Learned estimates of DFT results for known or invented materials.

At the ML-r2SCAN+U level, Cr2FeYO6 in #146 (remark: without LO-TO splitting) shows an ω_max(Γ) of 675 1/cm.